Approximate values from a learned model for real and hypothetical materials (not calculations):

ML-r2SCAN run on Mg4PPd8Au8N (P3m1) finished: shear modulus = 33.3 GPa
ML-r2SCAN+U and HSE06 run on ScFe2GeBi2WO11 (P1) finished: static k value = 31.2
ML-r2SCAN run on tetragonal Ga₄GeSb₂S (I4̄, no. 82) finished: shear modulus = 34.7 GPa
ML-r2SCAN+rVV10 run on rhombohedral Tl₂ZrB₂O₆ (R3̄m, no. 166) finished: hole effective mass = 1.80 m0
ML-r2SCAN run on Fe-B-P glass (17 at.% B and 7 at.% P, balance Fe) (remark: a learned potential made the glass) finished: density (d) = 7.18 g/cm3
ML-HSE06+SOC run on junction between In₀.₁₈₇₅Ga₀.₈₁₂₅As and In₀.₁₂₅Al₀.₈₁₂₅Ga₀.₀₆₂₅As₀.₅₆₂₅Sb₀.₄₃₇₅, pseudomorphic on InP(001) (remark: this method failed a lab check) finished: CBM of the second layer relative to the first layer = 0.85 eV
ML-r2SCAN run on SrCa6InGaO10 (P3221) finished: me* = 0.46 m0
ML-r2SCAN+rVV10 run on Ba2GaBiSb (Pmmn) finished: formation energy = -0.92 eV per atom
ML-r2SCAN+rVV10 run on Fm-3m LiI(100) on P4/mmm TiAlN2(001) [rock salt (100)] (remark: this method failed a lab check) finished: work per unit area to separate the interface into two free surfaces = 0.69 J/m²
ML-r2SCAN run on W-Cu glass (17 at.% Cu, balance W) (remark: a learned potential made the glass) finished: density (d) = 16.65 g/cm3
ML-r2SCAN+rVV10 with HSE06 band edges run on rhombohedral GST124(0001)/orthorhombic Rb₂PtS₂(001) heterostructure finished: VBM of the film relative to the substrate = 0.06 eV
ML-r2SCAN+rVV10 run on titanium nitride (001)/hafnium oxide (001) (baddeleyite type) (remark: this method failed a lab check) finished: reversible work per unit area to separate the interface into two free surfaces = 1.40 J/m²
ML-HSE06 run on SrAuTeO6 (C2) finished: optical dielectric constant = 4.19
ML-r2SCAN run on monoclinic MnSe₂O₈ (201̄) surface (C2/m, no. 12), from the bulk band edges finished: E_vac − E_VBM = 9.32 eV
ML-r2SCAN run on HfPd12Sn3 (P4/mmm), (110) surface finished: work function φ = 4.37 eV
ML-r2SCAN+rVV10 run on orthorhombic Y₄GeAsS₂ (Cmmm, no. 65) finished: bulk modulus B0 = 87 GPa
ML-r2SCAN and r2SCAN+rVV10 run on BaCuYTe2Se (Cmcm) finished: optical dielectric constant = 7.87
ML-r2SCAN+rVV10 with HSE06 band edges run on monolayer α-In2Se3 (octahedral In down) on 1T-TaS2 (remark: this method failed a lab check) finished: Ec − EF at the interface = 0.01 eV
ML-GW (G₀W₀@r2SCAN) run on YSF (P63/mcm) finished: predicted band gap = 4.17 eV
ML-r2SCAN run on CaTl on amorphous HfO2 (remark: a learned potential made the glass) finished: unrelaxed work of separation = 2.42 J/m²
ML-r2SCANh run on wolframite-type NbGaO₄ (remark: without LO-TO splitting) finished: top zone-centre optical mode = 841 cm-1
ML-RPBE run on hexagonal Rh₆Mn₆Y (0001) surface (P6/mmm, no. 191) finished: Ead of O using RPBE = -0.75 eV
ML-r2SCAN+rVV10 run on tetragonal Ga₂ZnTe₄ (I4̄, no. 82) (remark: without LO-TO splitting) finished: top zone-centre optical mode = 217 cm-1
ML-r2SCAN with HSE06 band edges run on orthorhombic Sc₂SrS₄ (Pnma, no. 62), P-for-S substitution (PS) (remark: further charges may be stable) finished: (+/0) donor level above the valence band = 0.63 eV
ML-r2SCAN run on orthorhombic TaAu₂CuTe₄ (I222, no. 23), at 300 K finished: isotopically pure lattice thermal conductivity = 1.00 W m-1 K-1
ML-r2SCAN run on cubic Fe₂Nb₄N (Fd3̄m, no. 227), neutral Fe vacancy (VFe), Fe-rich finished: defect formation enthalpy ΔHf = 1.84 eV
ML-r2SCAN+rVV10 run on amorphous Te50Sn50 oxide (remark: a learned potential made the glass) finished: density (d) = 5.89 g/cm3
ML-r2SCAN with HSE06 band edges run on tetragonal Pb₃Cs₄F₁₀ (I4/mmm, no. 139), F vacancy (VF), in the growth that favours it most (remark: further charges may be stable) finished: defect formation energy E^f for a mid-gap Fermi level = 0.61 eV
ML-r2SCAN run on tetragonal Cu₃YK₂O₆ (P4/mmm, no. 123), K_Y + Y_K antisite pair, charge: 0 finished: close anti-site pair energy = 2.10 eV
ML-QSGW run on monoclinic InCdAgSe₃ (Cm, no. 8) finished: predicted band gap = 1.24 eV
ML-r2SCAN+rVV10 run on two-layer Zr₂SiAsTe₂ slab (remark: this method failed a lab check) finished: energy per unit area required to separate the layers = 0.412 J/m²
ML-r2SCAN run on monoclinic W₃Nb₃S₅ (201) surface (C2/m, no. 12) finished: O adsorption energy (r2SCAN) = -0.71 eV